Surrogate-model predictions

{"compound": "P4/mmm NbIr(100) on Pm-3m PbTiO3(110)", "method": "ML-predicted r2SCAN+rVV10", "remark": "this method failed a lab check: work of separation", "work of separation [J/m^2]": 3.32}
{"compound": "CaZn2As2(10-11) (P-3m1)/SrHfO3(010) (Pnma) interface", "method": "ML-predicted r2SCAN+rVV10", "work of separation [J/m^2]": 1.11}
{"compound": "YCo5(0001) (P6/mmm)/AlInN2(110) (Pmc2_1) [wurtzite (10-10)] interface", "method": "ML-predicted r2SCAN+rVV10", "remark": "this method failed a lab check: work of separation", "work of separation [J/m^2]": 2.38}
{"compound": "TbZn(100) (Pm-3m)/V3Sb(111) (Pm-3n) interface", "method": "ML-predicted r2SCAN+rVV10", "work of separation [J/m^2]": 3.4}
{"compound": "PdTe(10-10) (P6_3/mmc)/CuInSe2(110) (I-42d) interface", "method": "ML-predicted r2SCAN+rVV10", "remark": "this method failed a lab check: work of separation", "work of separation [J/m^2]": 0.75}
{"compound": "LaYO3(100) (Pnma)/K2Te(110) (Fm-3m) interface", "method": "ML-predicted r2SCAN+rVV10", "work of separation [J/m^2]": 0.94}
{"compound": "MgB2(10-11) (P6/mmm)/LaPb3(110) (Pm-3m) interface", "method": "ML-predicted r2SCAN+rVV10", "work of separation [J/m^2]": 1.45}
{"compound": "NdGa2(0001) (P6/mmm)/Ti(10-11) (P6_3/mmc) interface", "method": "ML-predicted r2SCAN+rVV10", "work of separation [J/m^2]": 3.38}
{"compound": "SnO(001) (P4/nmm)/TiPtGe(100) (F-43m) interface", "method": "ML-predicted r2SCAN+rVV10", "work of separation [J/m^2]": 1.19}
{"compound": "Fm-3m Ca(111) on Fd-3m LaRh2(111)", "method": "ML-predicted r2SCAN+rVV10", "work of separation [J/m^2]": 1.79}
{"compound": "ScB12(100) (Fm-3m)/WO3(001) (P4/nmm) interface", "method": "ML-predicted r2SCAN+rVV10", "remark": "this method failed a lab check: work of separation", "work of separation [J/m^2]": 1.56}
{"compound": "LaNi2(111) (Fd-3m)/FeNi3(110) (Pm-3m) interface", "method": "ML-predicted r2SCAN+rVV10", "work of separation [J/m^2]": 3.1}
{"compound": "Hf5Si3(10-10) (P6_3/mcm)/Cu2SnS3(010) (Cc) interface", "method": "ML-predicted r2SCAN+rVV10", "remark": "this method failed a lab check: work of separation", "work of separation [J/m^2]": 3.31}
{"compound": "ThN(100) (Fm-3m)/MnS(100) (Fm-3m) interface", "method": "ML-predicted r2SCAN+rVV10", "remark": "this method failed a lab check: work of separation", "work of separation [J/m^2]": 1.92}
{"compound": "ScGe2(021) (Cmcm)/RuAl(110) (Pm-3m) interface", "method": "ML-predicted r2SCAN+rVV10", "work of separation [J/m^2]": 3.28}
{"compound": "InSb(110) (F-43m)/RbHoSe2(10-14) (R-3m) interface", "method": "ML-predicted r2SCAN+rVV10", "work of separation [J/m^2]": 0.39}
{"compound": "B-terminated W2B(001)/Re(0001) interface", "method": "ML-predicted r2SCAN+rVV10", "remark": "this method has passed no lab check, and failed one on pairs that react", "work of separation [J/m^2]": 5.37}
{"compound": "ZnSiO3(100) (C2/c)/SrGeTeO6(11-20) (P312) interface", "method": "ML-predicted r2SCAN+rVV10", "work of separation [J/m^2]": 1.33}
{"compound": "SrS(100) (Fm-3m)/Cu3TaTe4(100) (P-43m) interface", "method": "ML-predicted r2SCAN+rVV10", "work of separation [J/m^2]": 0.69}
{"compound": "I4/mmm NbPd3(101) on Ibam Ba2ZnSb2(011)", "method": "ML-predicted r2SCAN+rVV10", "remark": "this method failed a lab check: work of separation", "work of separation [J/m^2]": 2.12}
{"compound": "CoSi(110) (P2_13)/Li3NbO4(110) (I-43m) interface", "method": "ML-predicted r2SCAN+rVV10", "remark": "this method failed a lab check: work of separation", "work of separation [J/m^2]": 1.16}
{"compound": "KHgF3(110) (Pm-3m)/MgF2(110) (P4_2/mnm) interface", "method": "ML-predicted r2SCAN+rVV10", "work of separation [J/m^2]": 1.24}
{"compound": "Cmcm NiB(010) on P-6m2 MoP(10-11)", "method": "ML-predicted r2SCAN+rVV10", "work of separation [J/m^2]": 3.44}
{"compound": "TiRe(110) (Pm-3m)/Ti(10-11) (P6_3/mmc) interface", "method": "ML-predicted r2SCAN+rVV10", "work of separation [J/m^2]": 4.94}